At the ML-r²SCAN+rVV10 level, amorphous In21Se79 (remark: a learned potential made the glass) shows an energy of formation from the elements of -0.24 eV atom⁻¹.
At the ML-r²SCAN+rVV10 level, HfZrON glass (30.6 at.% Hf, 5.8 at.% Zr, 45.2 at.% O and 18.4 at.% N) (remark: a learned potential made the glass) shows an energy of formation from the elements of -3.11 eV atom⁻¹.
At the ML-r²SCAN+rVV10 level, amorphous Ge53Sb12S21Te14 (remark: a learned potential made the glass) shows an energy of formation from the elements of 0.02 eV atom⁻¹.
According to ML-r²SCAN+rVV10, lithium silicon tin oxide glass (Si/(Li+Si+Sn) = 0.34, Sn/(Li+Si+Sn) = 0.29) (remark: a learned potential made the glass) has an energy of formation from the elements of -2.39 eV atom⁻¹.
According to ML-r²SCAN+rVV10, niobium zirconium oxide glass (Zr/(Nb+Zr) = 0.49) (remark: a learned potential made the glass) has an energy of formation from the elements of -3.22 eV atom⁻¹.
At the ML-DFT-r2SCAN level, non-crystalline W-Y-Fe (31 at.% Y and 19 at.% Fe, balance W) (remark: a learned potential made the glass) shows an energy of formation from the elements of 0.39 eV atom⁻¹.
According to ML-r²SCAN+rVV10, SiBON glass (25 at.% Si, 10.7 at.% B, 60.4 at.% O and 3.9 at.% N) (remark: a learned potential made the glass) has an energy of formation from the elements of -2.72 eV atom⁻¹.
At the ML-DFT-r2SCAN level, non-crystalline Zr-Ir (17 at.% Ir, balance Zr) (remark: a learned potential made the glass) shows an energy of formation from the elements of -0.27 eV atom⁻¹.
At the ML-r²SCAN+rVV10 level, amorphous Si68Ba17La15 oxide (remark: a learned potential made the glass) shows an energy of formation from the elements of -3.19 eV atom⁻¹.
At the ML-r²SCAN+rVV10 level, SiAlBON glass (21 at.% Si, 15.2 at.% Al, 4.9 at.% B, 32.4 at.% O and 26.5 at.% N) (remark: a learned potential made the glass) shows an energy of formation from the elements of -2.08 eV atom⁻¹.
At the ML-r²SCAN+rVV10 level, amorphous Sn82In11B4Si3 oxide (remark: a learned potential made the glass) shows an energy of formation from the elements of -1.79 eV atom⁻¹.
At the ML-r²SCAN+rVV10 level, amorphous Ni96H4 at 2.375 g/cm³ (remark: a learned potential made the glass) shows an energy of formation from the elements of 0.24 eV atom⁻¹.
At the ML-r²SCAN+rVV10 level, Se-Ge-Te glass (30 at.% Ge and 26 at.% Te, balance Se) (remark: a learned potential made the glass) shows an energy of formation from the elements of -0.10 eV atom⁻¹.
According to ML-DFT-r2SCAN, non-crystalline Co-B-Ta-Fe (28 at.% B, 10 at.% Ta and 8 at.% Fe, balance Co) (remark: a learned potential made the glass) has an energy of formation from the elements of -0.07 eV atom⁻¹.
At the ML-r²SCAN+rVV10 level, indium magnesium gallium tin oxide glass (Mg/(In+Mg+Ga+Sn) = 0.38, Ga/(In+Mg+Ga+Sn) = 0.16, Sn/(In+Mg+Ga+Sn) = 0.06) (remark: a learned potential made the glass) shows an energy of formation from the elements of -2.17 eV atom⁻¹.
According to ML-r²SCAN+rVV10, lanthanum hafnium tellurium zirconium oxide glass (Hf/(La+Hf+Te+Zr) = 0.43, Te/(La+Hf+Te+Zr) = 0.05, Zr/(La+Hf+Te+Zr) = 0.02) (remark: a learned potential made the glass) has an energy of formation from the elements of -3.64 eV atom⁻¹.
According to ML-r²SCAN+rVV10, amorphous Ni54Zr46 oxide (remark: a learned potential made the glass) has an energy of formation from the elements of -2.84 eV atom⁻¹.
At the ML-DFT-r2SCAN level, amorphous Ta90Zn10 (remark: a learned potential made the glass) shows an energy of formation from the elements of 0.18 eV atom⁻¹.
According to ML-r²SCAN+rVV10, phosphorus silicon boron magnesium oxide glass (Si/(P+Si+B+Mg) = 0.29, B/(P+Si+B+Mg) = 0.13, Mg/(P+Si+B+Mg) = 0.06) (remark: a learned potential made the glass) has an energy of formation from the elements of -2.54 eV atom⁻¹.
At the ML-r²SCAN+rVV10 level, non-crystalline Ga-Ge (4 at.% Ge, balance Ga) (remark: a learned potential made the glass) shows an energy of formation from the elements of 0.09 eV atom⁻¹.
At the ML-DFT-r2SCAN level, W-N glass (19 at.% N, balance W) (remark: a learned potential made the glass) shows an energy of formation from the elements of 0.22 eV atom⁻¹.
At the ML-r²SCAN+rVV10 level, hafnium niobium oxide glass (Hf0.78Nb0.22O2.11) (remark: a learned potential made the glass) shows an energy of formation from the elements of -3.53 eV atom⁻¹.
According to ML-r²SCAN+rVV10, amorphous P83Al12La5 oxide (remark: a learned potential made the glass) has an energy of formation from the elements of -2.47 eV atom⁻¹.
According to ML-DFT-r2SCAN, non-crystalline Ta-B-Co (26 at.% B and 25 at.% Co, balance Ta) (remark: a learned potential made the glass) has an energy of formation from the elements of -0.18 eV atom⁻¹.
At the ML-r²SCAN+rVV10 level, amorphous Ge44Zn30P26 oxide (remark: a learned potential made the glass) shows an energy of formation from the elements of -1.94 eV atom⁻¹.
According to ML-r²SCAN+rVV10, amorphous Sb11S18Se71 (remark: a learned potential made the glass) has an energy of formation from the elements of 0.04 eV atom⁻¹.
At the ML-r²SCAN+rVV10 level, C:H glass (19 at.% H, mass density 2.306 g cm⁻³) (remark: a learned potential made the glass) shows an energy of formation from the elements of 0.41 eV atom⁻¹.
According to ML-DFT-r2SCAN, non-crystalline Fe-La-Ta (18 at.% La and 6 at.% Ta, balance Fe) (remark: a learned potential made the glass) has an energy of formation from the elements of 0.15 eV atom⁻¹.
At the ML-r²SCAN+rVV10 level, strontium zirconium niobium oxide glass (Zr/(Sr+Zr+Nb) = 0.37, Nb/(Sr+Zr+Nb) = 0.07) (remark: a learned potential made the glass) shows an energy of formation from the elements of -3.38 eV atom⁻¹.
According to ML-r²SCAN+rVV10, hafnium yttrium strontium oxide glass (Hf0.8Y0.14Sr0.06O1.87) (remark: a learned potential made the glass) has an energy of formation from the elements of -3.75 eV atom⁻¹.
According to ML-r²SCAN+rVV10, silicon magnesium yttrium boron oxide glass (Mg/(Si+Mg+Y+B) = 0.28, Y/(Si+Mg+Y+B) = 0.11, B/(Si+Mg+Y+B) = 0.09) (remark: a learned potential made the glass) has an energy of formation from the elements of -3.04 eV atom⁻¹.
According to ML-DFT-r2SCAN, non-crystalline Fe-B-Zr (19 at.% B and 6 at.% Zr, balance Fe) (remark: a learned potential made the glass) has an energy of formation from the elements of 0.01 eV atom⁻¹.